# Neural-network predictions for materials that may not exist (not calculations)

Within ML-DFT-r2SCAN, amorphous silicon scandium gallium tantalum oxide (Sc/(Si+Sc+Ga+Ta) = 0.24, Ga/(Si+Sc+Ga+Ta) = 0.08, Ta/(Si+Sc+Ga+Ta) = 0.08) (remark: a learned potential made the glass) is found to have an estimated E_g (with band tails) of 4.2 eV.

Within ML-RPBE, Tb2Cr2Si3(001) surface in C2/m, monoclinic is found to have an adsorption energy of atomic nitrogen at the GGA-RPBE level of -1.3 eV.